Estimates, from a fitted model

Columns: ML-estimated band gap [eV]; ML-estimated melting point [K]; ML-estimated Debye temperature Θ_D [kelvins]; ML-estimated enthalpy of formation [eV/atom]
In₀.₁Ga₁.₉HgSe₄ 1.91 1158 204 -0.61
Cd₀.₉₈Be₀.₀₂Te 1.57 1269 160 -0.49
GeS₄Tm₂ 2.16 1539 270 -1.71
Ce2CsPS5 2.02 1482 216 -1.76
O₁₀P₂Zn₅ 5.24 1487 402 -2.22
P₀.₁Ge₀.₉S₂ 3.12 940 233 -0.41
Ga₂Ni₃S₄Se₁₆Ta₈ 0.43 1354 220 -0.84
K₀.₆₁Ag₀.₃₉GaTe₂ 1.11 923 159 -0.62
Pb₂S₄Ti 1.11 1090 191 -0.88
P₂SeZn₄ 1.46 1382 310 -0.46
K₀.₉₄Na₀.₀₆LaS₃ 2.64 1169 238 -1.75
Br₁₂Te₂Zr 2.45 527 119 -0.79
Ag2GeSe4Sr 1.38 1119 176 -0.77
Ga₀.₃₆Al₀.₆₄Cl₃ 6.08 364 164 -1.69
B0.8Ge0.2 2.00 1737 893 -0.03
Cd₀.₇₅Ge₀.₂₅SiAs₂ 1.36 1092 284 -0.17
AgGaSSe 2.20 1134 221 -0.57
Ba2MgS3 3.62 1736 265 -2.17
Rb₀.₉₅Sr₀.₀₅LiO 3.46 977 269 -1.63
Ga3O7Nd0.04Pr1.96 4.30 1938 473 -2.91
Mo₀.₆₉W₀.₃₁S₀.₂Se₁.₈ 1.59 1450 256 -0.74
Na₃ScSe₃ 2.20 1195 246 -1.51
Gd₁.₈Y₀.₂Si₂O₇ 6.63 1950 465 -3.56
Ag₂BaS₄Si 2.40 1276 223 -1.06
FeH9N3F3 3.55 486 398 -0.95
Eu₄NaNbO₈ 2.33 1976 376 -3.20
Cs₂CuGe₃O₈ 3.08 1285 290 -1.85
InK₃P₂ 1.35 1011 225 -0.52
Ba₈Bi₁₂Ga₁₀O₄₁ 2.92 1356 276 -2.05
ZnCu₂Sn₀.₀₅Ge₀.₉₅S₄ 2.08 1301 345 -0.58
K₂Se₄Te 1.65 681 169 -0.67
Ba₂O₇Sb₂ 3.83 1830 439 -2.40